None of the values below was calculated or measured; each is a machine-learned estimate of what the named method would yield. Some random noise has been added.

The entry for the Pd_i-Re_In associate in bixbyite In2O3 (Ia-3, #206) records the estimated hybrid DFT (HSE06) association energy (neutral defects, positive means attraction) as 1.0 eV.
With exchange and correlation described by estimated hybrid DFT (HSE06), the binding energy (positive if they attract) (between neutral defects) for a complex of a strontium dopant on a gallium site and a phosphorus dopant on a nitrogen site (Sr_Ga–P_N) in gallium nitride (GaN) is -0.1 eV.
For a system consisting of the Ru–Bi complex (Ru_{Zn}–Bi_{Se}) in ZnSe (zinc selenide), the estimated hybrid DFT (HSE06) complex binding energy for neutral defects (positive if bound) is about 2.7 eV.
The estimated hybrid DFT (HSE06) data give the binding energy of the complex (neutral defects, > 0 is attractive) for Cl_O–Te_O in rutile (titanium(IV) oxide) as -0.9 eV.
